Surrogate-model predictions

formula & symmetry & case & theory & remark & result \\
\hline
monoclinic ZrO2 & P21/c & Si on O's site next to Ta on Zr's site & ML-estimated HSE & shallow levels aren't counted & (7+/5+) level relative to the valence band maximum 2.14 eV \\
beta-Si3N4 & P63/m & Ba on Si's site next to Be on Si's site & surrogate HSE & shallow levels aren't counted & (0/1-) level relative to the valence band maximum 1.41 eV \\
monoclinic HfO2 & P21/c & Sc on Hf's site next to Ta on Hf's site & ML-HSE & shallow levels aren't counted & (1-/2-) level relative to the valence band maximum 5.39 eV \\
zinc-blende gallium(III) arsenide & - & (As_Ga–Y_Ga) defect complex & ML-HSE & shallow levels aren't counted & (2+/1+) level relative to the valence band maximum 0.48 eV \\
ordered Hf0.5Zr0.5O2 & Pc, No. 7 & (Mg_Hf–Fe_i) defect complex, chemically ordered alloy & surrogate HSE & shallow levels aren't counted & (2+/1+) level relative to the valence band maximum 1.25 eV \\
alpha-aluminum oxide & - & (Se_O–N_i) defect complex & ML-predicted HSE & shallow levels aren't counted & (0/1-) level relative to the valence band maximum 3.81 eV \\
h-boron nitride & P6_3/mmc, No. 194 & (C_N–K_i) defect complex & surrogate HSE & shallow levels aren't counted & (1+/0) level relative to the valence band maximum 1.13 eV \\
hafnon (hafnium orthosilicate) & - & (Fe_Si–K_Hf) defect complex & estimated HSE & shallow levels aren't counted & (4-/5-) level relative to the valence band maximum 5.72 eV \\